Task: estimate the ML-r2SCAN+rVV10 result for a neutral thallium vacancy in Tl3Ga5Te8 in P422 (Tl-rich growth conditions).
Answer: energy of formation 0.84 eV

Task: estimate the ML-r2SCAN+rVV10 result for a neutral N vacancy in In2AsN in P3 (N-rich).
Answer: energy of formation 0.84 eV

Q: What does ML-r2SCAN+rVV10 give for a neutral tin vacancy in SnPd2SiNb in P21/m (Sn-rich growth conditions)?
A: The energy of formation is 1.93 eV.

Q: What does ML-r2SCAN+rVV10 give for a neutral oxygen vacancy in diselenium pentoxide in P21/c (O-rich growth conditions)?
A: The energy of formation is 0.63 eV.

Q: What does ML-DFT-r2SCAN give for a neutral rhodium vacancy in RhAgHgSn in F-43m (Rh-rich growth conditions)?
A: The energy of formation is 0.19 eV.

Q: What does ML-DFT-r2SCAN give for a neutral Be vacancy in Be6Ge4Te2As5P3 in Cc (Be-rich)?
A: The energy of formation is 2.70 eV.

Task: estimate the ML-DFT-r2SCAN result for a neutral oxygen vacancy in arsenic dioxide in P21/c (O-rich growth conditions).
Answer: energy of formation 1.84 eV

Task: estimate the ML-DFT-r2SCAN result for a neutral nitrogen vacancy in WHf3N6 in P21/m (N-rich growth conditions).
Answer: energy of formation 1.76 eV

Task: estimate the ML-DFT-r2SCAN result for a neutral B vacancy in CaZn3(BO3)2F2 in P-3 (B-rich).
Answer: energy of formation 9.89 eV

Task: estimate the ML-DFT-r2SCAN result for a neutral O vacancy in BaGe4O9 in P321 (O-rich).
Answer: energy of formation 3.57 eV

Q: What does ML-DFT-r2SCAN give for a neutral oxygen vacancy in NaBeVO4 in I-4 (O-rich growth conditions)?
A: The energy of formation is 5.55 eV.

Q: What does ML-DFT-r2SCAN give for a neutral Cd vacancy in BeCd7Te8 in F-43m (Cd-rich)?
A: The energy of formation is 2.61 eV.

Q: What does ML-DFT-r2SCAN give for a neutral selenium vacancy in Cs6MgCd2GeRh9Se16 in C2 (Se-rich growth conditions)?
A: The energy of formation is 2.48 eV.

Q: What does ML-DFT-r2SCAN give for a neutral oxygen vacancy in Ba2SrBiO6 in P-31c (O-rich growth conditions)?
A: The energy of formation is -0.48 eV.

Task: estimate the ML-r2SCAN+U result for a neutral oxygen vacancy in FeGa(VO4)2 in C2/m (O-rich growth conditions).
Answer: energy of formation 3.80 eV

Q: What does ML-DFT-r2SCAN give for a neutral Bi vacancy in CeBi4Pt7O22 in Cmc21 (Bi-rich)?
A: The energy of formation is 5.54 eV.

Q: What does ML-DFT-PBEsol give for a neutral Ca vacancy in CaRh2Ga3 in P6/mmm (Ca-rich)?
A: The energy of formation is 3.01 eV.

Q: What does ML-DFT-r2SCAN give for a neutral arsenic vacancy in LaIn2As3 in P1 (As-rich growth conditions)?
A: The energy of formation is 1.73 eV.

Q: What does ML-DFT-r2SCAN give for a neutral carbon vacancy in C13H16N2S in P-1 (C-rich growth conditions)?
A: The energy of formation is 0.22 eV.

Q: What does ML-DFT-r2SCAN give for a neutral Sc vacancy in ScVO4 in C2/m (Sc-rich)?
A: The energy of formation is 13.66 eV.

Task: estimate the ML-DFT-r2SCAN result for a neutral copper vacancy in RbCu3WS4 in P2 (Cu-rich growth conditions).
Answer: energy of formation 0.37 eV

Task: estimate the ML-DFT-r2SCAN result for a neutral boron vacancy in W5GeB2 in I4/mcm (B-rich growth conditions).
Answer: energy of formation 1.00 eV

Q: What does ML-DFT-r2SCAN give for a neutral aluminum vacancy in CsBe2Al7V2O18 in R-3m (Al-rich growth conditions)?
A: The energy of formation is 12.58 eV.

Q: What does ML-r2SCAN+rVV10 give for a neutral sulfur vacancy in HgBeS2 in P-4m2 (S-rich growth conditions)?
A: The energy of formation is 1.48 eV.